Machine-learning estimates, not calculations

## m-HfO2, N atom at an interstitial site beside Lu on the Hf site
surrogate HSE06 results
remark: shallow levels aren't counted
ε(-1/-2) measured down from the conduction band edge: 2.82 eV